Estimates, from a fitted model

Ba3TbSi3RhO12 has an ML-estimated minimum direct gap of 3.04 eV at room temperature.

H3C4IN2ClO has an ML-estimated minimum direct gap of 2.68 eV at room temperature.